Wherever a method is named below, the value is a machine-learned estimate of what it would give, not a calculation or measurement. Some random noise has been added.

Modelling the Cu(111)/Hf-ended HfB$_2$(0001) stack with 9.2 atoms of N per square nanometre between the layers (remark: this method has passed no lab check, and failed one on pairs that react) with ML-r2SCAN+rVV10, one finds that the relaxed adhesion energy (work per area to split the interface, minimized over which surface keeps the impurity) is 2.4 J/m².
Turning to the NiAl(110)/LaAlO$_3$(10-10) junction incorporating a sheet density of 1.4e15 Al atoms per cm² (remark: this method failed a lab check: a work of adhesion's change between two substrates), the ML-r2SCAN+rVV10 relaxed work of separation amounts to 1.18 J/m².
In this work, the segregation energy (energy change on moving the dopant from inside the semiconductor to its most stable interface site) for the P-on-Si substitution located at the SiGe(100)/NiGe boundary (remark: an idealized interface) at the ML-r2SCAN meta-GGA level is -1.0 eV.
For reference, the ML-r2SCAN meta-GGA interfacial segregation energy for a single Cu interstitial sitting between the Pt film and the Si(100) surface (remark: an idealized interface) is -1.5 eV.
Within ML-HSE06 hybrid DFT, the binding energy (neutral defects, energy cost of separating the pair) for the silicon–lithium complex (SiN–LiB) in h-boron nitride comes to 5.48 eV.
For the B interstitial where ZrPt$_3$ (relaxed from COD 1522858) meets SiGe(100) (remark: an idealized interface), ML-r2SCAN meta-GGA gives the interface segregation energy (lowest-energy interface site minus semiconductor bulk site) as -2.6 eV.
What does ML-r2SCAN+rVV10 give for the impurity-modified work of separation of the Al(001)/C49-structured TiSi$_2$(001) junction incorporating a sheet density of 1.3e15 H atoms per cm² (remark: this method has passed no lab check, and failed one on pairs that react)? about 1.1 J/m².
The ML-r2SCAN meta-GGA prediction for the segregation energy (final minus initial energy as the dopant leaves the semiconductor interior for the best interface site) of one W atom in an interstitial position at the Si(110) face beneath a layer of Sn (remark: an idealized interface) is -0.8 eV.
The segregation energy (minimum dopant energy over interface sites minus its energy within the semiconductor) that ML-r2SCAN meta-GGA assigns to substitutional As on the Si site at the interface of PtIn$_2$ (relaxed from COD 9009697) on Si(100) (remark: an idealized interface) is -0.88 eV.
System: Pb(001) on Mo$_2$C(101) with Cl at an areal density of 8.6 nm^-2 trapped beneath the film (remark: this method has passed no lab check, and failed one on pairs that react); functional: ML-r2SCAN+rVV10; separation energy per unit area (after relaxation, impurity kept on the side that minimizes the energy): 0.4 J/m².
As for the La/Si(110) interface with a single Cr interstitial (remark: an idealized interface), the interface segregation energy with ML-r2SCAN meta-GGA comes out at about -1.97 eV.
The ML-r2SCAN meta-GGA data give the interfacial dopant segregation energy for Cl at an interstitial site at the Ge(100) face beneath a layer of Bi (remark: an idealized interface) as about -2.9 eV.
For the binding energy of the complex for neutral defects (isolated defects minus complex) of Cl on O's site next to Ge on Al's site in α-Al2O3 (R-3c), ML-HSE06 hybrid DFT yields 0.72 eV.
Q: What is the ML-r2SCAN+rVV10 relaxed interfacial work of separation for an overlayer of Au(001) on MgO(001) with 5.1e14 atoms/cm² of B at the buried interface (remark: this method failed a lab check: a work of adhesion's change between two substrates)? A: about 1.0 J/m².
System: La on C's site next to interstitial Fe in C (Fd-3m); functional: ML-HSE06 hybrid DFT; pairing energy (positive = bound) for neutral defects: 6.1 eV.
If ML-r2SCAN meta-GGA is used for the Au_i defect located at the Si(111)/HfGe (FeB type) boundary (remark: an idealized interface), the resulting bulk-to-interface segregation energy is -2.5 eV.
Based on ML-r2SCAN+rVV10, the interfacial work of separation for the Pt(111)/Ta$_3$N$_5$(110) interface with 11.6 atoms of Al per square nanometre (remark: this method failed its lab check) is estimated at about 1.9 J/m².
We consider an interface holding F impurities at 7.1e14 cm⁻² between Rh(001) and β-gallia-structured Ga$_2$O$_3$(100) (remark: not checked against measurements), for which the ML-r2SCAN meta-GGA relaxed work of separation (cost per unit area of detaching the film, with the impurity on the more favourable face) is 0.0 J/m².
